formula; symmetry; system; method; percent 4-phonon contribution to τ⁻¹ of heat-carrying phonons
Na3Y2Zr3Cu5Se13; P21; at 300 K; ML-r²SCAN+rVV10; 14.7
Mg3MnS4; P2/c; at 300 K; ML-r²SCAN; 12.1
SrZn4HgTe5Se3; #2; 300 K; ML-r²SCAN+rVV10; 20.8
SrGa2O4; #62; 300 K; ML-r²SCAN; 4.29